# Machine-learning estimates for materials that may not exist

- Li4Mg2GaMo (R3m): ML-r2SCAN phonon-limited resistivity at 300 K 21.9 μΩ cm
- InW4O4 (R-3m), point defect V_{In} (q = 0), In-rich conditions: ML-r2SCAN formation energy 1.04 eV